# Approximate values from a learned model for known or invented materials (not first-principles results)

We ran ML-r2SCAN+rVV10 with HSE06 band edges on a zinc dopant on a tin site (Zn_Sn) in SnGeS3 (P21/c) (under the most favorable growth conditions for the defect) (remark: further charges may be stable) and found that its formation energy with the Fermi level at midgap is 0.66 eV.
We ran ML-r2SCAN with HSE06 band edges on a lanthanum dopant on an yttrium site (La_Y) in yttrium digermanate (P21/m) (under the most favorable growth conditions for the defect) (remark: further charges may be stable) and found that its formation energy with the Fermi level at midgap is 0.23 eV.
When an indium dopant on a germanium site (In_Ge) in AuGeF5 (C2/c) is calculated with an ML model of the study of a defect (r2SCAN, against HSE06's band edges, with one trapped carrier's self-interaction removed) (remark: further charges may be stable), the ΔHf of the defect at EF = E_VBM + Eg/2 in its most favorable growth limit is 0.37 eV.
We ran ML-r2SCAN+rVV10 with HSE06 band edges on a native yttrium interstitial (Y_i) in silver yttrium selenide (AgYSe2) (R-3m) (under the most favorable growth conditions for the defect) (remark: further charges may be stable) and found that its formation energy with the Fermi level at midgap is 3.89 eV.
When a chromium dopant on a zinc site (Cr_Zn) in zinc metatitanate (R3c) (under the most favorable growth conditions for the defect) is calculated with ML-r2SCAN with HSE06 band edges (remark: further charges may be stable), the formation energy with the Fermi level at midgap is -0.77 eV.
We ran ML-r2SCAN with HSE06 band edges on a native zinc interstitial (Zn_i) in LiTiAlZn6O10 (C2/m) (under the most favorable growth conditions for the defect) (remark: further charges may be stable) and found that its formation energy with the Fermi level at midgap is 0.82 eV.
We ran an ML model of the study of a defect (r2SCAN, against HSE06's band edges) on the hydrogen interstitial (H_i) in bismuth molybdenum oxide (Bi14MoO24) (P1) (remark: further charges may be stable) and found that its ΔHf of the defect at EF = E_VBM + Eg/2 in its most favorable growth limit is 0.13 eV.
When a native bismuth interstitial (Bi_i) in lutetium bismuth titanium oxide (LuBi7Ti16O44) (P1) (under the most favorable growth conditions for the defect) is calculated with ML-r2SCAN with HSE06 band edges (remark: further charges may be stable), the formation energy with the Fermi level at midgap is 1.99 eV.